Machine-learning estimates, not calculations

| crystal | symmetry | system | theory | remark | result |
|---|---|---|---|---|---|
| alpha-quartz SiO2 | P3221 | As on Si's site next to Na on Si's site | ML-predicted hybrid DFT (HSE06) | shallow levels aren't counted | (−4/−2) CTL above the VBM 6.74 eV |
| 4H-CSi | - | F$_\text{C}$–Li$_\text{Si}$ | ML-predicted hybrid DFT (HSE06) | - | binding energy of the complex for (F$_\text{C}$–Li$_\text{Si}$) (q = +1) formed from F$_\text{C}$ (q = +2) + Li$_\text{Si}$ (q = -1) (> 0 is attractive) 4.52 eV |
| CuAu-I ordered In$_{0.5}$Ga$_{0.5}$As | - | Be$_\text{Ga}$–Sc$_\text{Ga}$, ordered alloy | estimated hybrid DFT (HSE06) | - | binding energy of the complex for (Be$_\text{Ga}$–Sc$_\text{Ga}$) (q = -1) formed from Be$_\text{Ga}$ (q = -1) + Sc$_\text{Ga}$ (q = 0) (> 0 is attractive) 0.03 eV |
| diamond cubic Si | Fd-3m | Te on Si's site next to interstitial Cr | ML-estimated hybrid DFT (HSE06) | shallow levels aren't counted | (0/+1) CTL above the VBM 1.1 eV |
| wurtzite AlN | - | Ag$_\text{Al}$–Na$_\text{i}$ | ML-estimated hybrid DFT (HSE06) | shallow levels aren't counted | (0/+1) CTL above the VBM 0.66 eV |
| MoS2 | P63/mmc | Sc migration by the interstitial mechanism, bulk 2H, charge +3 | ML-DFT (r2SCAN) | - | migration barrier 1.32 eV |
| AlAs | F-43m | Li migration by the vacancy mechanism, zinc-blende, on Al's site, paired with a vacancy of Al, charge -5 | ML-predicted DFT (r2SCAN) | - | migration barrier 1.71 eV |
| beta-Ga2O3 | C2/m | Mg on Ga's site next to interstitial Ga | ML-predicted hybrid DFT (HSE06) | - | binding energy of the complex for (Mg$_\text{Ga}$–Ga$_\text{i}$) (q = +2) formed from Mg$_\text{Ga}$ (q = -1) + Ga$_\text{i}$ (q = +3) (> 0 is attractive) 2 eV |
| wurtzite GaN | No. 186 | Zr$_\text{Ga}$–F$_\text{i}$ | ML-predicted hybrid DFT (HSE06) | - | binding energy of the complex for Fermi energy at the valence band edge (> 0 is attractive) 0.04 eV |
| alpha-Al$_{2}$O$_{3}$ | - | Zr$_\text{Al}$–Li$_\text{i}$ | ML-estimated hybrid DFT (HSE06) | shallow levels aren't counted | (0/+1) CTL above the VBM 6.36 eV |
| diamond-cubic Ge | No. 227 | Ti$_\text{Ge}$–Cu$_\text{i}$ | estimated hybrid DFT (HSE06) | - | binding energy of the complex for Fermi energy at mid-gap (> 0 is attractive) 0.19 eV |
| diamond (C) | - | Sc$_\text{C}$–Mn$_\text{i}$ | ML-predicted hybrid DFT (HSE06) | - | binding energy of the complex for (Sc$_\text{C}$–Mn$_\text{i}$) (q = +2) formed from Sc$_\text{C}$ (q = 0) + Mn$_\text{i}$ (q = +2) (> 0 is attractive) 2.74 eV |
| bulk 2H-Se$_{2}$W | No. 194 | diffusion of interstitial Ni, +1 charge state | estimated hybrid DFT (HSE06) | - | migration barrier 0.83 eV |
| m-HfO$_{2}$ | - | Ag$_\text{Hf}$–Sc$_\text{Hf}$ | ML-estimated hybrid DFT (HSE06) | - | binding energy of the complex for (Ag$_\text{Hf}$–Sc$_\text{Hf}$) (q = 0) formed from Ag$_\text{Hf}$ (q = 0) + Sc$_\text{Hf}$ (q = 0) (> 0 is attractive) 0.76 eV |
| hexagonal BN | - | Al$_\text{B}$–F$_\text{N}$ | ML-predicted hybrid DFT (HSE06) | shallow levels aren't counted | (0/+1) CTL above the VBM 2.59 eV |
| monoclinic O$_{2}$Zr | No. 14 | Nb$_\text{Zr}$–K$_\text{i}$ | estimated hybrid DFT (HSE06) | shallow levels aren't counted | (0/+1) CTL above the VBM 4.14 eV |
| tetragonal O$_{3}$SrTi | - | F$_\text{O}$–C$_\text{i}$ | ML-hybrid DFT (HSE06) | - | binding energy of the complex for Fermi energy at mid-gap (> 0 is attractive) -0.12 eV |
| ordered Hf$_{0.5}$Zr$_{0.5}$O$_{2}$ | No. 7 | Li$_\text{Hf}$–Cu$_\text{i}$, ordered alloy | ML-hybrid DFT (HSE06) | - | binding energy of the complex for (Li$_\text{Hf}$–Cu$_\text{i}$) (q = +1) formed from Li$_\text{Hf}$ (q = -1) + Cu$_\text{i}$ (q = +2) (> 0 is attractive) 1.62 eV |
| cubic Y2O3 | Ia-3 | Ga on O's site next to Zn on Y's site | estimated hybrid DFT (HSE06) | - | binding energy of the complex for neutral pair from neutral constituents (> 0 is attractive) 4.11 eV |
| InP | F-43m | Pt migration by the interstitial mechanism, zinc-blende, charge 0 | ML-predicted DFT (r2SCAN) | - | migration barrier 0.75 eV |
| cassiterite (O$_{2}$Sn) | - | Ga$_\text{Sn}$–S$_\text{O}$ | ML-predicted hybrid DFT (HSE06) | - | binding energy of the complex for (Ga$_\text{Sn}$–S$_\text{O}$) (q = -1) formed from Ga$_\text{Sn}$ (q = -1) + S$_\text{O}$ (q = 0) (> 0 is attractive) 0.49 eV |
| orthorhombic N$_{2}$OSi$_{2}$ | No. 36 | diffusion of interstitial Pd, +2 charge state | ML-DFT (r2SCAN) | - | migration barrier 0.57 eV |
| zincblende GaP | - | Be$_\text{Ga}$–C$_\text{Ga}$ | ML-hybrid DFT (HSE06) | - | binding energy of the complex for Fermi energy at the conduction band edge (> 0 is attractive) -0.21 eV |
| cuprite Cu$_{2}$O | No. 224 | diffusion of interstitial Mo, +3 charge state | ML-predicted DFT (r2SCAN) | - | migration barrier 0.97 eV |